{"formula": "C24H20N2O12", "sg": "P-1", "xc": "ML-r2SCAN+rVV10", "me* [mₑ]": 6.7}
{"formula": "Sr5Te4S", "sg": "I4/mmm", "xc": "ML-r2SCAN+rVV10", "remark": "without LO-TO splitting", "top zone-centre optical mode [1/cm]": 199}
{"formula": "K2Li2CeSe4", "sg": "C2/m", "xc": "ML-r2SCAN+rVV10", "me* [mₑ]": 32}
{"formula": "Zn0.875Cd0.125O–Mg0.3125Cd0.125Zn0.5625O heterointerface, coherently strained to (0001)-oriented ZnO", "xc": "ML-HSE06 + spin-orbit coupling", "remark": "this method failed a lab check", "valence band offset of Cd0.125Zn0.875O with respect to Mg0.3125Cd0.125Zn0.5625O [eV]": 0.30}
{"formula": "Fe2Co3P", "sg": "Cmmm", "case": "(010) surface plane", "xc": "ML-RPBE", "Ead of N using RPBE [eV]": -0.33}
{"formula": "Mg9Si5", "sg": "R-3", "case": "(11-26) surface", "xc": "ML-r2SCAN+rVV10", "IP [eV]": 3.72}
{"formula": "glassy Si-C (37 at.% C, balance Si, density 2.484 g/cm³)", "xc": "ML-r2SCAN+rVV10", "remark": "a learned potential made the glass", "ΔEf [eV/atom]": 0.29}
{"formula": "IrCuZn4", "sg": "R3m", "xc": "ML-DFT-r2SCAN", "Drude plasma frequency [eV]": 5.37}
{"formula": "SrPb2TeSe2", "sg": "Amm2", "case": "(001) surface", "xc": "ML-DFT-r2SCAN", "IP [eV]": 4.86}
{"formula": "CdHfBr6", "sg": "P-31c", "xc": "ML-r2SCAN+rVV10", "me* [mₑ]": 2.45}
{"formula": "Sc2WN4", "sg": "Pbca", "case": "temperature: 300", "xc": "ML-r2SCAN+rVV10", "isotopically pure average lattice thermal conductivity at 300 K (r2SCAN, BTE) [W m⁻¹ K⁻¹]": 9.7}
{"formula": "Ca2LaZn", "sg": "Cmcm", "case": "(010) surface plane", "xc": "ML-r2SCAN+rVV10", "work function Φ [eV]": 2.85}